Rough figures, taken from calculations and perturbed at random

approximate HSE06 gives zinc at a silicon site beside substitutional aluminum on the silicon sublattice in silicon a binding energy of the pair in charge state -1 of 0.88 eV.
approximate HSE06 predicts that a vacancy on the O sublattice adjacent to one Ti atom in place of a host Ga atom in β-Ga2O3 has a defect-pair binding energy for Ti_Ga(+1) + v_O(0) → Ti_Ga–v_O(+1) of -0.36 eV.
approximate HSE06 gives substitutional Sc on the Hf site next to one Sc atom in place of a host Hf atom in o-HfO2 (space group Pca21) an association energy for Sc_Hf(-1) + Sc_Hf(-1) → Sc_Hf–Sc_Hf(-2) of -0.19 eV.
approximate HSE06 predicts that Be on Si's site next to Sc on Si's site in 4H-SiC (remark: Be_Si–Sc_Si can rearrange into a lower defect) has a binding energy (positive if they attract) (between neutral defects) of 0.93 eV.